Machine-learning estimates, not calculations

estimated hybrid DFT (HSE06) run on ferroelectric orthorhombic HfO2, Mo_Hf-Cu_Hf pair finished: complex binding energy (Cu_Hf²⁻ + Mo_Hf⁺ -> (Cu_Hf–Mo_Hf)⁻, energy cost of separating the pair) = 1.25 eV
ML-estimated hybrid DFT (HSE06) run on cubic Y2O3 in Ia-3, Hf on Y's site next to interstitial Be finished: complex binding energy (neutral defects, energy cost of separating the pair) = 0.35 eV
ML-hybrid DFT (HSE06) run on zinc-blende SiC, Cl_Si-Ca_Si pair finished: complex binding energy (Ca_Si²⁻ + Cl_Si²⁺ -> (Ca_Si–Cl_Si)⁰, energy cost of separating the pair) = 2.37 eV
ML-predicted hybrid DFT (HSE06) run on diamond cubic Si in Fd-3m, Sc on Si's site next to interstitial Mn finished: complex binding energy (Sc_Si⁻ + Mn_i⁺ -> (Sc_Si–Mn_i)⁰, energy cost of separating the pair) = 1.01 eV